Rough figures, taken from calculations and perturbed at random.

The approximate DFT-r2SCAN dopant segregation energy (interface minus Si bulk) for Br as an interstitial at the interface of GaP on Si(001) (0.84×10¹⁴ per cm²) is 0.35 eV.
In the approximate r2SCAN (VASP, relaxed) description of Si0.5Ge0.5 contacted by amorphous Ti0.50(Si,Ge)0.50 (wide sample 1) with S in place of Ge at site 8 of plane 3 (neighboring atoms: 3 Ge, 1 Si), the segregation energy E_seg from the bulk is about -1.83 eV.
The short answer is that the approximate HSE06 + spin-orbit coupling valence-band offset (Cd0.0625Mg0.9375Te minus Cd0.5625Mg0.4375Te) for the junction between Cd0.0625Mg0.9375Te and Cd0.5625Mg0.4375Te grown on CdTe(001) is -0.1 eV.
The short answer is that the approximate r2SCAN (Ansatz, relaxing) GB segregation energy E_seg per defect for the Cu Σ3(110) twist GB (structure 2) containing interstitial S at site 3 and a monovacancy on the small-volume site is -1.1 eV.
We consider the (V_Cu–V_Cu) defect complex in cuprite Cu2O (remark: the host may rearrange around v_Cu(0)), for which the approximate DFT-HSE06 pair binding energy (positive means attraction) for neutral pair from neutral constituents is about 0.15 eV.
When B for Si in plane 3 (site 4, with 4 Si as neighbours) at a contact of amorphous Ti0.50Si0.50 on Si, sample 14 is treated with approximate HSE06 + spin-orbit coupling, the electron SBH shift is 0.30 eV.
The GB segregation energy E_seg per defect that approximate HSE06 (VASP, on a learned potential's structure, coarse mesh) assigns to a Σ27(552) CSL boundary in molybdenum with interstice 2 occupied by C and the tight-site host atom replaced by S is -2.68 eV.
Going by approximate DFT-r2SCAN, the transition level ε(0/+2) measured from the VBM for the (Hf_La–Zr_La) defect complex in hexagonal La2O3 (P-3m1) should be 3.74 eV.
Next is the monoclinic ZnSiO3(100)/rhombohedral Sr3P2O8(0001) heterointerface, where approximate r2SCAN+rVV10 with HSE06 band edges puts the valence-band offset (ZnSiO3 minus Sr3P2O8) at about -0.02 eV.
Applied to the Rh(110)/1L-SnSe contact (remark: the sheet didn't stay whole), approximate r2SCAN+rVV10 gives the unrelaxed separation energy per unit area as 4.28 J/m^2.
